Machine-learning estimates, not calculations

Q: What does ML-predicted HSE06 give for a complex of Re at a Ce site and Sc on the Ce site in fluorite CeO2 (remark: shallow levels aren't counted)?
A: The location of ε(-1/-2) above the valence band edge is 3.33 eV.

Q: What does ML-predicted HSE06 give for a complex of boron replacing a magnesium atom and hafnium substituting for magnesium in rock-salt MgO (remark: shallow levels aren't counted)?
A: The ε(+1/0) − E_V is 5.48 eV.

Task: estimate the ML-estimated HSE06 result for a pair made of a native Hf interstitial and a vanadium interstitial in monoclinic hafnia (#14) (remark: shallow levels aren't counted).
Answer: trap level Et − Ev (3+/2+) 3.65 eV

Task: estimate the ML-predicted HSE06 result for a complex of an Ag atom occupying an Al site and a Li atom occupying an Al site in wurtzite AlN (remark: shallow levels aren't counted).
Answer: energy of the 0/-1 transition above the valence band top 1.33 eV

Q: What does estimated HSE06 give for the nearest-neighbour configuration of a vacant Ti site and the B_Ti substitutional defect in anatase TiO2 (remark: shallow levels aren't counted)?
A: The +1/0 level, VBM-referenced is 0.92 eV.

Task: estimate the ML-predicted HSE06 result for a nearest-neighbor pair of Si at a Cu site and a Cl atom occupying an O site in Cu2O (Pn-3m) (remark: shallow levels aren't counted).
Answer: +1/0 thermodynamic level (from VBM) 0.42 eV

Q: What does surrogate HSE06 give for a complex of an Al_Zr substitution and Cd in place of one Zr atom in HfZrO4 (Pc) (an ordered alloy) (remark: shallow levels aren't counted)?
A: The thermodynamic +1/0 level above the valence band is 0.67 eV.

Task: estimate the surrogate HSE06 result for Re on Si's site next to interstitial Li in β-Si3N4 (remark: shallow levels aren't counted).
Answer: thermodynamic charge transition level (+2/+1) from the valence band 2.05 eV